ML estimates for known or invented materials.

| crystal | symmetry | case | method | remark | result |
|---|---|---|---|---|---|
| MoCoTeO6 | P2_12_12 | paired Co-on-Te and Te-on-Co antisites, charge: 0 | ML-r2SCAN+U+rVV10 | - | swap energy ΔE_swap for two nearby atoms 2.14 eV |
| barium silver fluoride (BaAg3F9) | P6/mmm | - | ML-DFT-HSE06 | - | estimated band gap 0.00 eV |
| non-crystalline SiMgTiOxNy (Si:Mg:Ti = 66:28:6, O:N = 72:28) | - | - | ML-DFT-r2SCAN | a learned potential made the glass | ΔE_f -2.36 eV/atom |
| calcium lead fluoride (Ca2PbF6) | Pnma | (210) facet | ML-r2SCAN+rVV10 | - | ionization potential (IP) 7.05 eV |
| BaSr2Li3P3 | P-3m1 | - | ML-DFT-r2SCAN | - | modulus of elasticity in shear 35.1 GPa |
| PdTe2–1L-PbI2 interface | - | - | ML-r2SCAN+rVV10 with HSE06 band edges | this method failed a lab check | electron barrier height 0.51 eV |
| EuRbPS4 | P2_1/m | - | ML-r2SCAN+rVV10 | - | estimated band gap 0.40 eV |
| copper scandium oxide (Cu2Sc2O5) | I4_1/amd | - | ML-r2SCAN+U | without LO-TO splitting | top zone-centre optical mode 669 cm-1 |
| C12H8AgSb3O3S | P-1 | - | ML-r2SCAN+rVV10 | - | hole effective mass 3.5 m₀ |
| Ba0.5Pb0.5Hf0.5Ti0.5O3/K0.5Ag0.5Ta0.25Nb0.75O3 heterostructure, coherently strained to (001)-oriented LaScO3 | - | - | an ML model of a dielectric-dependent hybrid + spin-orbit coupling | this method failed a lab check | conduction band offset ΔE_c (positive if lower in Ba0.5Pb0.5Hf0.5Ti0.5O3) -1.08 eV |
| Pn-3m Cu2O(110) on Cc Cu2GeSe3(010) | - | - | ML-r2SCAN+rVV10 with HSE06 band edges | - | valence band offset ΔE_v (positive if lower in Cu2GeSe3) -0.48 eV |
| Ba2MgO3 | Fddd | (012) surface | ML-DFT-r2SCAN | - | surface energy γ 0.60 J/m2 |
| C12H22Se4O2 | Fdd2 | - | ML-r2SCAN+rVV10 | - | m_e* 3.2 m₀ |
| In0.5Al0.5As/Si0.9375Ge0.0625 heterostructure, coherently strained to (110)-oriented Ge | - | - | ML-HSE06 + spin-orbit coupling | this method failed a lab check | valence band offset ΔE_v (positive if lower in Si0.9375Ge0.0625) 0.00 eV |
| ZrC(100)–1L-PtSe2 interface | - | - | ML-r2SCAN+rVV10 | - | ideal work of separation (unrelaxed) 0.78 J/m2 |
| SrNiTe7Mo3 | P2/m | paired Sr-on-Ni and Ni-on-Sr antisites, charge: 0 | ML-r2SCAN+rVV10 | - | swap energy ΔE_swap for two nearby atoms 3.08 eV |